Rough figures, taken from calculations and perturbed at random

Crystal	Symmetry	Case	Functional	Remark	Result
ZrHfO4	Pc, #7	tantalum-on-hafnium substitution adjacent to interstitial hydrogen (Ta_Hf–H_i), alloy in an ordered configuration	approximate HSE06	some electrons of Ta_Hf–H_i(-3) may be the host's own; some electrons of Ta_Hf–H_i(-5) may be the host's own; Ta_Hf–H_i(-5) may not be converged	(-3/-5) charge transition level above the VBM 5.56 eV
monoclinic HfO2	-	hafnium vacancy adjacent to an oxygen vacancy (V_Hf–V_O)	approximate HSE06	v_Hf–v_O(-4) may not be converged; v_Hf–v_O(-5) may not be converged; at or just beyond a band edge in HSE06	(-4/-5) charge transition level above the VBM 5.98 eV